According to ML-r²SCAN, monoclinic HfFeGa11 (#12) has a predicted energy gap of 0.00 eV.